ML estimates for possibly hypothetical materials

Calculations on europium incorporated on the antimony sublattice in Ba2MgBiSb in Cmc21 with ML-HSE06 (remark: further charges may be stable) yield an ε(0/-) − Ev of 0.7 eV. Calculations on the (10-11) surface of Pu5I2Br3 in R-3m with ML-r2SCAN+rVV10 yield an E_vac − EF of 3.3 eV. With ML-r²SCAN, we obtain for amorphous W–As–Sb–Se (14 at.% W, 7 at.% As, 24 at.% Sb and 55 at.% Se) (remark: a learned potential made the glass) a static relative permittivity εr of 20. With ML-HSE06, we obtain for DyS3Sc in Pnma (remark: 4f levels left out) an estimated band gap of 2.7 eV. With ML-r2SCAN+rVV10, we obtain for AgBrCl3Rb2 in Amm2 an effective mass of a hole (m*h) of 2.5 mₑ. With ML-HSE06 + spin-orbit coupling, we obtain for a SiGe (Ge content 59.375%)/HgZnS (Hg content 37.5%) heterostructure grown on Si(001) (remark: this method failed a lab check) a VBO (Si0.40625Ge0.59375 − Hg0.375Zn0.625S) of 1.3 eV. With an ML model of a learned potential, we obtain for amorphous As13Si25Ga40Te22 a mass per unit volume of 4.7 g cm⁻³. With ML-r2SCAN+rVV10, we obtain for MgRbSiTe3 in P-31m an effective mass of a hole (m*h) of 0.9 mₑ. With ML-r2SCAN+U, we obtain for AgFeO8Se2 in P42/mmc (at 300 K) a lattice thermal conductivity κl in the absence of isotopic disorder of 1.3 W m-1 K-1. With ML-r²SCAN, we obtain for Al4Co2Fe in I4/mmm an orientation-averaged linear expansion coefficient α(300 K) of 10 ppm/K. With ML-r²SCAN, we obtain for GaLi5S4 in P21/m a compression modulus of 37 GPa. Calculations on CaCu2GeS4 in I-42m (at 300 K) with ML-r²SCAN yield a lattice thermal conductivity κl in the absence of isotopic disorder of 1.5 W m-1 K-1. With ML-HSE06, we obtain for BaO7PbV2 in P21/c an estimated band gap of 4.3 eV. With ML-r2SCAN+rVV10, we obtain for a C7H18N2(010) slab in Cmc21 a surface energy of 0.1 J/m2. With ML-r²SCAN, we obtain for Li3Ta6V3Ru8Rh4 in P21/m a compression modulus of 221 GPa. Calculations on amorphous GeYZrSiOx (Ge:Y:Zr:Si = 40:28:22:10) with ML-r2SCAN with HSE06's shift (remark: a learned potential made the glass; this method failed a lab check) yield an estimated Tauc gap of 5.3 eV. With ML-r²SCAN, we obtain for Cu4Ga2ScTi in P4/mmm an unscreened plasma frequency of 4.2 eV. With ML-r2SCAN+rVV10, we obtain for Cd(0001) deposited on LiF(001) (rock salt type) (remark: this method failed a lab check) an interface separation energy of 0.3 J/m2. With ML-HSE06, we obtain for Cs6O7Ti2 in P21/c an electronic dielectric constant of 2.9. Calculations on a Tl(10-10) (P63/mmc) contact to LiCl(100) (Fm-3m) with ML-r2SCAN+rVV10 with HSE06 band edges (remark: this method failed a lab check) yield an electron Schottky barrier of 3.4 eV. With ML-r2SCAN+rVV10 with HSE06 band edges, we obtain for a MnIr(112) (P4/mmm) contact to YScO3(100) (Pnma) (remark: this method failed a lab check) an electron Schottky barrier of 3.0 eV. Calculations on Y3Mg2Fe6Co3Ge3P4 in I4/mmm with ML-r2SCAN+rVV10 yield a compression modulus of 119 GPa. Calculations on AgKNpS3 in Cmcm with ML-r2SCAN and HSE06 yield a static dielectric constant of 12. With ML-vdW-DF3-opt2, we obtain for As4TaTe in Cmc21 an E_f of -0.2 eV atom⁻¹.